Estimated by a model fitted to DFT

- cubic BN, Sn on the B sublattice next to a single Ge atom replacing B: ML-predicted HSE06 binding energy with pair and constituents neutral 1.41 eV
- diamond cubic Si (Fd-3m), Fe_i defect next to a single Co interstitial: surrogate HSE06 binding energy of the pair in charge state +2 -0.18 eV
- monoclinic HfO2 (P21/c), N_i defect and substitutional N on the O site side by side: ML-HSE06 binding energy (positive if they attract) (N_O(-1) + N_i(-3) → N_O–N_i(-4)) -0.56 eV
- beta-Ga2O3 (C2/m), 1NN complex of Be occupying one Ga site with substitutional B on the Ga site: ML-estimated HSE06 neutral-state association energy 0.19 eV
- hexagonal GaN, nearest-neighbor pair of a K atom at an interstitial site and Zr in place of one Ga atom: estimated HSE06 binding energy of the +2 complex -0.35 eV
- α-Al2O3, W on Al's site next to interstitial O: estimated HSE06 pair binding energy (W_Al(0) + O_i(-2) → W_Al–O_i(-2)) 1.09 eV
- beta-Si3N4 (P63/m), P occupying one N site and substitutional Sc on the Si site side by side: estimated HSE06 fixed-charge binding energy (q = -1) -0.28 eV